Rough figures, taken from calculations and perturbed at random

wurtzite GaN, Li occupying one Ga site and the Cd-on-Ga substitution on neighbouring sites / approximate HSE06 / thermodynamic charge transition level (-2/-3) from the valence band 1.57 eV
monoclinic HfO2 (P21/c), O_i defect with W on the Hf sublattice as its nearest neighbour / approximate HSE06 (remark: W_Hf–O_i(-2) is lower with its parts further apart; the host may rearrange around W_Hf–O_i(-3)) / E(-2/-3) − E_VBM 5.02 eV